# Approximate values from a learned model for materials that may not exist

Calculations on FeGaO4·H2O (P-1) with ML-r2SCAN+U (remark: without LO-TO splitting) yield a highest phonon wavenumber at q = 0 (without LO–TO splitting) of 3703 cm^-1.
Calculations on In0.9375Al0.0625As0.6875Sb0.3125/In0.1875Al0.8125Sb on In0.1875Al0.8125Sb(001) with ML-HSE06 + spin-orbit coupling (remark: this method failed a lab check) yield a band offset CBM(In0.1875Al0.8125Sb) − CBM(In0.9375Al0.0625As0.6875Sb0.3125) of 1.35 eV.
With ML-hybrid DFT (HSE06), we obtain for YNbS2(TeS3)2 (Cmce) an ion-clamped dielectric constant of 7.53.
Calculations on Ta2WSb (P3) with ML-r2SCAN+rVV10 yield a plasma energy ħω_p of 2.85 eV.
Calculations on the MoTe2(001) (P2_1/m)/LaAlO3(110) (Pm-3m) contact with ML-r2SCAN+rVV10 with HSE06 band edges (remark: this method failed a lab check) yield an electron Schottky barrier of 2.18 eV.
With ML-DFT (r2SCAN), we obtain for Ni3Ir on amorphous Al2O3 (remark: a learned potential made the glass) a W_sep (unrelaxed) of 1.63 J/m2.
With ML-r2SCAN on a learned potential's paths, we obtain for Al migration by the vacancy mechanism in Ta2AlBe (P63/mmc) (path: the easiest) a diffusion barrier of 0.87 eV.
Calculations on BeAl2SiO6 (P21/c) with ML-DFT (r2SCAN) yield a hole mass of 3.23 m₀.
Calculations on the SnPtTi (210) surface (Pnma) with an ML model of the study of adsorption in HSE06 (starting from r2SCAN's structures) yield a HSE06-calculated sulfur adsorption energy ΔE_S of -1.94 eV.
Calculations on the a-Ca0.5Ta0.5O1.5N0.17/Ge heterojunction with ML-r2SCAN with hybrid band edges (remark: a learned potential made the glass; this method failed a lab check) yield a band offset CBM(Ca0.5Ta0.5O1.5N0.17) − CBM(Ge) of 2.32 eV.
With ML-DFT-PBEsol, we obtain for La4Bi2Te (I4/mmm) a compression modulus of 55 GPa.
Calculations on the TiPd4Zn3 (211) surface (Im-3m) with ML-DFT (r2SCAN) yield a WF of 4.37 eV.
With ML-hybrid DFT (HSE06), we obtain for Na2Hg(SO4)2 (C2/c) an ion-clamped dielectric constant of 2.63.
Calculations on P5H5Br2N3 (Pbcn) with ML-r2SCAN+rVV10 yield a hole mass of 2.86 m₀.
Calculations on TlPu2O6 (P-31m) with ML-DFT (r2SCAN) yield a formation energy of -2.44 eV/atom.
With ML-r2SCAN+rVV10 with HSE06 band edges, we obtain for a film of TiAl(101) on CaF2(111) (fluorite type) an electron Schottky barrier of 2.81 eV.
With ML-r2SCAN with HSE06 band edges, we obtain for the Ba/GaAs(001) metal-semiconductor junction (remark: this method failed a lab check) an electron Schottky barrier of 0.48 eV.
Calculations on AuTl3Bi (C2/m) with ML-DFT (r2SCAN) yield a formation energy of -0.01 eV/atom.
With ML-DFT (r2SCAN), we obtain for Lu4V8Zn2Ag (P2) a rigidity modulus of 40.2 GPa.
With ML-DFT (r2SCAN), we obtain for the Ni2Pd6B (331) surface (Fm-3m) an E_ads(H) from r2SCAN of -0.56 eV.
Calculations on the AuZn(100) (Pm-3m)/Ca2GeO4(100) (Pnma) contact with ML-r2SCAN+rVV10 with HSE06 band edges (remark: this method failed a lab check) yield an electron Schottky barrier of 1.14 eV.
With ML-r2SCAN with HSE06's shift, we obtain for yttrium bismuth oxide glass (Y0.91Bi0.09O1.5) (remark: a learned potential made the glass; this method failed a lab check) an estimated optical band gap Eg from the Tauc plot of 4.06 eV.
Calculations on Pm5ZnTe4 (I4/m) with ML-r2SCAN+rVV10 yield a formation energy of -1.43 eV/atom.
With ML-DFT (r2SCAN), we obtain for amorphous Ti43Bi35Hf22 oxide (remark: a learned potential made the glass) an ε(0) of 27.1.
Calculations on the SiPt8 (011) surface (P2/m) with ML-DFT (r2SCAN) yield a WF of 5.42 eV.
Calculations on ScNiRhPt (Pmmm) with ML-DFT (r2SCAN) yield a rigidity modulus of 89 GPa.
Calculations on Ti3GaO (Cmcm) with ML-DFT (r2SCAN) yield a ħω_p (r²SCAN) of 3.23 eV.
Calculations on the Pt(100) (Fm-3m)/BN(0001) (P6_3/mmc) contact with ML-r2SCAN+rVV10 with HSE06 band edges (remark: this method failed a lab check) yield an electron Schottky barrier of 3.68 eV.
With ML-hybrid DFT (HSE06), we obtain for Sn3Mo4S11 (P-3) an estimated band-gap energy of 0.89 eV.
Calculations on SrFeBiP2O8(OH)2 (C2/c) with ML-r2SCAN+U (remark: without LO-TO splitting) yield a highest phonon wavenumber at q = 0 (without LO–TO splitting) of 3442 cm^-1.
With ML-DFT (r2SCAN), we obtain for the PtIn2/AlGaAs2(001) metal-semiconductor junction an interfacial energy of 0.97 J/m2.
With ML-r2SCAN+rVV10, we obtain for bilayer Cr3S4 (remark: this method failed a lab check) a work of adhesion (Wad) of 0.366 J/m2.